Within ML-r2SCAN+rVV10, Sn3As in Pmm2 is found to have an interband ε2 (1.5 eV) of 41.0.